Estimated by a model fitted to DFT

surrogate HSE run on ordered Hf0.5Zr0.5O2 (Pc, no. 7), Li_{i}–Ga_{Hf} pair, an ordered alloy finished: binding energy (positive if they attract) (between neutral defects) = 5.15 eV
ML-predicted HSE run on zinc-blende GaAs (F-43m), As on Ga's site next to Sn on Ga's site finished: binding energy (positive if they attract) (As_Ga(0) + Sn_Ga(+1) → As_Ga–Sn_Ga(+1)) = 0.11 eV
surrogate HSE run on α-quartz silicon dioxide (P3221, no. 154), Li_{Si}–Ag_{Si} pair finished: binding energy (positive if they attract) (Ag_Si(0) + Li_Si(0) → Ag_Si–Li_Si(0)) = 3.82 eV
surrogate HSE run on zinc blende aluminium arsenide (F-43m, no. 216), Cl_{i}–Be_{Al} pair finished: binding energy (positive if they attract) (Fermi level at mid-gap) = 0.92 eV